Machine-learning estimates:

| Crystal | Symmetry | Theory | Result |
|---|---|---|---|
| H3C5O | P-1 | ML-r2SCAN and r2SCAN+rVV10 | electronic permittivity 3.50 |
| BaMgHf7O16 | No. 1 | ML-PBE0 | electronic permittivity 3.88 |
| Gd2CuB4O10 | No. 14 | ML-hybrid DFT (HSE06) | electronic permittivity 3.55 |
| V3Mo2As3H8O14 | No. 5 | ML-r2SCAN+U+rVV10 and HSE06 | electronic permittivity 3.83 |
| MgCd2O3 | Cc | ML-DFT (r2SCAN) | electronic permittivity 4.41 |
| C12H4N2S2 | No. 2 | ML-r2SCANh | electronic permittivity 4.04 |
| K3LaF6 | No. 12 | ML-DFT (r2SCAN) | electronic permittivity by r2SCAN 1.94 |
| CsClO3 | No. 160 | ML-DFT (r2SCAN) | electronic permittivity 2.44 |